Machine-learning estimates, not calculations

Crystal & Theory & Remark & Work per unit area to separate the interface into two free surfaces [J m⁻²] \\
\hline
Pm-3m TaIr3(100) on Pm-3m ScAl3(100) & ML-predicted r2SCAN+rVV10 & - & 6.6 \\
NbIr(100) [P4/mmm]/LaYO$_{3}$(100) [Pnma] & ML-predicted r2SCAN+rVV10 & this method failed a lab check: work of separation & 2 \\